| compound | space group | case | functional | thermal diffusivity α (lattice only) [mm²/s] |
|---|---|---|---|---|
| trigonal SrZrF<sub>6</sub> (strontium hexafluorozirconate) | P-31c | for T = 300 K | ML-r²SCAN+U | 0.48 |
| rhombohedral NaZr<sub>2</sub>(PO<sub>4</sub>)<sub>3</sub> (sodium zirconium phosphate) | R-3c | for T = 300 K | ML-r2SCAN | 0.85 |
| monoclinic B2 Ca1 Mg2 O6 | C2/m | for T = 300 K | ML-r2SCAN | 2.51 |
| orthorhombic Ag2 Cr1 F7 Ni1 | Imma | for T = 300 K | ML-r²SCAN+U | 0.42 |
| rhombohedral Ga1 S2 Sc1 | R-3m | for T = 300 K | ML-r2SCAN | 0.87 |
| Ag2Ir7IBr22 | P212121 | at 300 K | ML-r²SCAN+rVV10 | 0.50 |
| triclinic I2 O8 Rb1 Sb1 | P-1 | for T = 300 K | ML-r2SCAN | 0.62 |
| rhombohedral Cl1 Na3 S3 Te1 | R3m | for T = 300 K | ML-r2SCAN | 0.48 |
| monoclinic B1 Fe1 Se1 Te1 | Cc | for T = 300 K | ML-r2SCAN | 6.2 |
| AgPbF4 | C2/m | at 300 K | ML-r2SCAN | 0.57 |
| Ca3GaN3 | Pnma | at 300 K | ML-r2SCAN | 1.87 |
| ScMn2Ga4BO11 | C2/c | at 300 K | ML-r²SCAN+U | 2.53 |
| BeSiN2 | I-42d | at 300 K | ML-r2SCAN | 65 |
| tetragonal Ga1 H4 O8 P1 Sr2 | I-4 | for T = 300 K | ML-r2SCAN | 0.81 |
| orthorhombic ordered Rb<sub>0.5</sub>Li<sub>0.5</sub>LaS<sub>2</sub> | Cmcm | for T = 300 K | ML-r²SCAN+rVV10 | 1.59 |
| monoclinic C3 La2 N6 | C2/m | for T = 300 K | ML-r2SCAN | 3.08 |
| SrNiOSe | P4/nmm | at 300 K | ML-r2SCAN | 2.24 |
| cubic Ba4 Fe6 O13 | I-43m | for T = 300 K | ML-r²SCAN+U | 0.73 |
| trigonal Ca2 F2 Se1 | P-3m1 | for T = 300 K | ML-r2SCAN | 2.27 |
| tetragonal Eu1 Li1 P1 S4 | I4<sub>1</sub>/acd | for T = 300 K | ML-r2SCAN | 0.78 |
| monoclinic Bi3 La1 S8 | Cm | for T = 300 K | ML-r2SCAN | 0.63 |
| tetragonal Ba1 Cu2 F8 Ra1 | I-4 | for T = 300 K | ML-r2SCAN | 0.41 |
| KBr | Pcca | at 300 K | ML-r²SCAN+rVV10 | 1.09 |
| orthorhombic KAlO<sub>2</sub> (potassium aluminate) | Pna2<sub>1</sub> | for T = 300 K | ML-r2SCAN | 1.04 |